# A fitted model's guesses for possibly hypothetical materials

an ML model of the study of a defect (r2SCAN+rVV10, against HSE06's band edges) predicts that Mg on S's site in NaAlS2 [R-3m] (remark: further charges may be stable) has a defect formation energy at mid-gap under the most favorable growth conditions of 2.5 eV.
ML-r2SCAN with HSE06 band edges gives a lithium-for-strontium substitution in tetragonal SrMo$_{4}$O$_{8}$(PO$_{4}$)$_{2}$ [I$\bar{4}$2m, no. 121] (under the most favorable growth conditions for the defect) (remark: further charges may be stable) a defect formation enthalpy with the Fermi energy at midgap of 0.9 eV.
ML-r2SCAN with HSE06 band edges predicts that a magnesium-for-hafnium substitution in orthorhombic LiPuHfS$_{4}$ [Imma, no. 74] (under the most favorable growth conditions for the defect) (remark: further charges may be stable) has a defect formation enthalpy with the Fermi energy at midgap of 1.1 eV.
ML-r2SCAN with HSE06 band edges gives an iron vacancy in triclinic FeZn$_{2}$(HVO$_{4}$)(VO$_{4}$) [P$\bar{1}$, no. 2] (under the most favorable growth conditions for the defect) (remark: further charges may be stable) a defect formation enthalpy with the Fermi energy at midgap of 2.8 eV.
an ML model of the study of a defect (r2SCAN, against HSE06's band edges) gives cobalt at an interstitial site in monoclinic Al$_{2}$O$_{3}$ [C2/m, no. 12] (remark: further charges may be stable) a defect formation energy at mid-gap under the most favorable growth conditions of 3.8 eV.
an ML model of the study of a defect (r2SCAN, against HSE06's band edges) gives carbon at an interstitial site in monoclinic Hg$_{2}$Ge$_{2}$AsP$_{3}$ [C2, no. 5] (remark: further charges may be stable) a defect formation energy at mid-gap under the most favorable growth conditions of 3.7 eV.
an ML model of the study of a defect (r2SCAN, against HSE06's band edges) gives hydrogen at an interstitial site in triclinic Al$_{2}$SiO$_{5}$ [P$\bar{1}$, no. 2] (remark: further charges may be stable) a defect formation energy at mid-gap under the most favorable growth conditions of 1.9 eV.
ML-r2SCAN with HSE06 band edges gives a carbon-for-antimony substitution in half-Heusler YPtSb (under the most favorable growth conditions for the defect) (remark: further charges may be stable) a defect formation enthalpy with the Fermi energy at midgap of 4.5 eV.
ML-r2SCAN with HSE06 band edges gives a carbon-for-oxygen substitution in tetragonal Y$_{2}$Po$_{2}$O$_{5}$Se$_{2}$ [I4/mmm, no. 139] (under the most favorable growth conditions for the defect) (remark: further charges may be stable) a defect formation enthalpy with the Fermi energy at midgap of 5.4 eV.
ML-r2SCAN+rVV10 with HSE06 band edges gives a tellurium-for-hafnium substitution in monoclinic Hf$_{2}$TiS$_{6}$ [C2/m, no. 12] (under the most favorable growth conditions for the defect) (remark: further charges may be stable) a defect formation enthalpy with the Fermi energy at midgap of 0.9 eV.
an ML model of the study of a defect (r2SCAN, against HSE06's band edges) predicts that Sn on Sc's site in ScNbO4 [P2/c] (remark: further charges may be stable) has a defect formation energy at mid-gap under the most favorable growth conditions of -0.9 eV.
ML-r2SCAN with HSE06 band edges predicts that the titanium self-interstitial in monoclinic PbTi$_{3}$O$_{7}$ [P2$_{1}$/m, no. 11] (under the most favorable growth conditions for the defect) (remark: further charges may be stable) has a defect formation enthalpy with the Fermi energy at midgap of -0.3 eV.
ML-r2SCAN with HSE06 band edges gives a nitrogen-for-oxygen substitution in tetragonal SnO$_{2}$ [P4$_{2}$/mnm, no. 136] (under the most favorable growth conditions for the defect) (remark: further charges may be stable) a defect formation enthalpy with the Fermi energy at midgap of 2.8 eV.
an ML model of the study of a defect (r2SCAN, against HSE06's band edges) predicts that Pt on Se's site in AgBSe2 [C2] (remark: further charges may be stable) has a defect formation energy at mid-gap under the most favorable growth conditions of 2.2 eV.
ML-r2SCAN+rVV10 with HSE06 band edges predicts that Te on Se's site in MgZn4Te4Se [Imm2] (in the growth that favours it most) (remark: further charges may be stable) has a defect formation enthalpy with the Fermi energy at midgap of -0.1 eV.
ML-r2SCAN+rVV10 with HSE06 band edges predicts that a bromine-for-tellurium substitution in rhombohedral InTe [R3m, no. 160] (under the most favorable growth conditions for the defect) (remark: further charges may be stable) has a defect formation enthalpy with the Fermi energy at midgap of 0.9 eV.